# Surrogate-model predictions for known or invented materials

ML-r2SCAN gives Sc$_4$CoC$_2$ in No. 63 an enthalpy of formation of -0.40 eV atom⁻¹.
ML-r2SCAN+U gives YRhTeO$_6$ in No. 102 a bulk modulus of 187 GPa.